crystal, symmetry, method, Young's modulus [GPa]
Ag8HfTe6, No. 148, ML-r2SCAN+rVV10, 38